compound; symmetry; method; resistivity times mean free path [×10⁻¹⁶ Ω m²]
tetragonal BiInTaO6; P4_2nm; ML-DFT-r2SCAN; 39.7
orthorhombic Co5Pt6Zn; Immm; ML-DFT-r2SCAN; 11.8
trigonal Pd5Ga3; P3; ML-DFT-r2SCAN; 18.8
SrLa2CuZr; P4/mmm; ML-r²SCAN+rVV10; 21.8